Surrogate-model predictions

- cubic Fe4N(100) deposited on hexagonal Ti2AlC(0001): ML-estimated r2SCAN+rVV10 interfacial work of separation 4.37 J/m2
- Cmcm TiSi2(021) on Pnma GdScO3(100): ML-estimated r2SCAN+rVV10 (remark: this method failed a lab check: work of separation) interfacial work of separation 1.4 J/m2